Rough figures, taken from calculations and perturbed at random.

Within approximate DFT-HSE06, the E_bind for neutral pair from neutral constituents (positive = bound) for Y at the Ti position adjacent to an O vacancy in anatase (titanium dioxide) (remark: Y_Ti–v_O(+1) is lower with its parts further apart) comes to about 2.60 eV.
Checked the approximate DFT-HSE06 E_CBM - E(0/−1) for Al at the Zr position adjacent to Ta at the Hf position in HZO (Pc, an ordered alloy) and got 0.6 eV.
The E(0/−1) - E_VBM obtained with approximate DFT-HSE06 for C at the O position adjacent to Sr at the Zr position in monoclinic zirconia (P2₁/c) is 3.35 eV.
In the case of a substitutional As dopant adjacent to a substitutional B dopant in diamond cubic silicon, the E_bind for neutral pair from neutral constituents (positive = bound) from approximate DFT-HSE06 is about 1.40 eV.
